Machine-learning estimates, not calculations

crystal	space group	case	functional	result
monoclinic HfO2	P21/c	Te on O's site next to a vacancy of O	ML-estimated HSE06 hybrid DFT	binding energy (positive if they attract) (Te_O(0) + v_O(+2) → Te_O–v_O(+2)) 1.82 eV
germanium (Ge)	-	N_i-V_Ge pair	ML-HSE06 hybrid DFT	binding energy (positive if they attract) (v_Ge(-2) + N_i(0) → v_Ge–N_i(-2)) 1.97 eV
4H-SiC	P63mc	Ag on C's site next to S on Si's site	ML-HSE06 hybrid DFT	binding energy (positive if they attract) (Fermi level at the conduction band's bottom) 2.39 eV
zinc-blende Si0.5Ge0.5	-	Si_Ge-Mg_Si pair, an ordered alloy	ML-predicted HSE06 hybrid DFT	binding energy (positive if they attract) (Fermi level at the conduction band's bottom) 0.21 eV
elemental silicon (Si)	-	Cl_i-Ba_Si pair	ML-predicted HSE06 hybrid DFT	binding energy (positive if they attract) (between neutral defects) 1.57 eV
β-trisilicon tetranitride	-	K_i-Al_Si pair	ML-HSE06 hybrid DFT	binding energy (positive if they attract) (Al_Si(0) + K_i(+1) → Al_Si–K_i(+1)) 0.28 eV
low quartz (silicon(IV) oxide)	-	Cu_i-K_Si pair	estimated HSE06 hybrid DFT	binding energy (positive if they attract) (Fermi level at mid-gap) 3.3 eV
alpha-aluminum(III) oxide	-	In_Al-Fe_Al pair	ML-estimated HSE06 hybrid DFT	binding energy (positive if they attract) (Fe_Al(-1) + In_Al(0) → Fe_Al–In_Al(-1)) 0.1 eV
rutile GeO2	P42/mnm	Ga on Ge's site next to Ta on Ge's site	surrogate HSE06 hybrid DFT	binding energy (positive if they attract) (Fermi level at the conduction band's bottom) 0.5 eV
bixbyite diindium trioxide	-	Fe_i-F_O pair	ML-estimated HSE06 hybrid DFT	binding energy (positive if they attract) (F_O(+1) + Fe_i(+2) → F_O–Fe_i(+3)) -0.72 eV
monoclinic zirconium(IV) oxide	#14	Nb_Zr-Mg_Zr pair	ML-HSE06 hybrid DFT	binding energy (positive if they attract) (between neutral defects) 2.46 eV
wurtzite AlN	P63mc	Fe on Al's site next to Fe on Al's site	surrogate HSE06 hybrid DFT	binding energy (positive if they attract) (Fe_Al(0) + Fe_Al(0) → Fe_Al–Fe_Al(0)) 0.2 eV
ordered Hf0.5Zr0.5O2	#7	V_Zr-Sr_Zr pair, an ordered alloy	estimated HSE06 hybrid DFT	binding energy (positive if they attract) (Fermi level at the host's own trapped hole's level) 1.19 eV
indium gallium zinc oxide (InGaZnO4)	#10	V_Zn-Lu_In pair, an ordered alloy	ML-estimated HSE06 hybrid DFT	binding energy (positive if they attract) (Lu_In(0) + v_Zn(0) → Lu_In–v_Zn(0)) 0.1 eV
magnesium monoxide (MgO)	-	Sn_Mg-B_Mg pair	surrogate HSE06 hybrid DFT	binding energy (positive if they attract) (B_Mg(0) + Sn_Mg(0) → B_Mg–Sn_Mg(0)) 1.67 eV
wurtzite BeO	P63mc	Cl on O's site next to Zn on Be's site	estimated HSE06 hybrid DFT	binding energy (positive if they attract) (between neutral defects) 1.78 eV
monoclinic gallium sesquioxide	-	Mo_Ga-C_Ga pair	estimated HSE06 hybrid DFT	binding energy (positive if they attract) (C_Ga(+1) + Mo_Ga(0) → C_Ga–Mo_Ga(+1)) 0.35 eV
rutile tin(IV) oxide	#136	vanadium interstitial adjacent to a Zn substitutional on Sn	surrogate HSE06 hybrid DFT	binding energy (positive if they attract) (between neutral defects) 5.89 eV
indium monophosphide (InP)	-	Nb_In-Mg_In pair	surrogate HSE06 hybrid DFT	binding energy (positive if they attract) (Fermi level at the conduction band's bottom) 0.02 eV
2H-moly disulfide	#194	Mn_i-Nb_Mo pair	ML-HSE06 hybrid DFT	binding energy (positive if they attract) (between neutral defects) 1.83 eV
wurtzite GaN	P63mc	Te on N's site next to Ti on Ga's site	surrogate HSE06 hybrid DFT	binding energy (positive if they attract) (Te_N(+1) + Ti_Ga(+1) → Te_N–Ti_Ga(+2)) -0.25 eV
cubic boron monoarsenide	-	P_As-N_As pair	ML-HSE06 hybrid DFT	binding energy (positive if they attract) (N_As(-1) + P_As(0) → N_As–P_As(-1)) 0.19 eV
gallium monoarsenide (GaAs)	-	Zn_Ga-Nb_Ga pair	surrogate HSE06 hybrid DFT	binding energy (positive if they attract) (Nb_Ga(0) + Zn_Ga(-1) → Nb_Ga–Zn_Ga(-1)) 0.05 eV